Estimates for ideal, clean interfaces

With ML-predicted r²SCAN+rVV10, we obtain for R-3m Bi(01-12) on P21/c La2SiO5(010) (remark: this method failed a lab check: work of separation) a work per unit area to separate the interface into two free surfaces of 0.47 J m⁻².